Within ML-r2SCAN, Y2FeRh3 (Fmm2) is found to have an estimated band gap of 0.00 eV.
Sc2Al2SiIr8 (C2/m, no. 12) was studied in ML-r2SCAN, where its ΔEf equals -0.77 eV/atom.
An In vacancy defect in In4As3P (P-43m, no. 215) (growth conditions giving the lowest defect formation energy) was studied in ML-r2SCAN+rVV10 with HSE06 band edges (remark: further charges may be stable), where its formation energy with the Fermi level at midgap equals 2.52 eV.
TmMn3Si2 (P6/mmm, no. 191) was studied in ML-r2SCAN (remark: 4f levels left out), where its estimated band gap equals 0.00 eV.
Within ML-r2SCAN+rVV10, a bilayer of SbS2 (remark: this method failed a lab check) is found to have a W_sep of 0.318 J m⁻².
Pt2InGa (P21/m, no. 11) was studied in ML-r2SCAN, where its Drude plasma energy ħΩ_p equals 6.17 eV.
Pt(001) on TiO2(101) (anatase structure) was studied in ML-r2SCAN+rVV10 with HSE06 band edges, where its n-SBH equals 0.53 eV.
Within ML-r2SCAN+rVV10, averaged at 300 K, GeV2O7 (Pnn2, no. 34) is found to have a mean hole effective mass mh* of 4.6 m_e.
Within ML-r2SCAN, iron dioxide (1 1 0) (I4/mmm, no. 139) is found to have an ionization energy of 6.62 eV.
Within ML-r2SCAN+rVV10, a rhombohedral LaAlO3(11-20)/tetragonal Cu2HgSiTe4(110) junction (remark: this method failed a lab check) is found to have an ideal work of separation of 0.63 J m⁻².
Sc4RuPt3 (I4/mmm, no. 139) was studied in ML-r2SCAN, where its room-temperature resistivity equals 8.7 μΩ-cm.
Migration of the Ba vacancy in BaBiO(GaO3) (Pnma, no. 62) (ion charge: 2, path: the easiest) was studied in ML-HSE06 on a learned potential's paths, where its migration barrier Em equals 2.18 eV.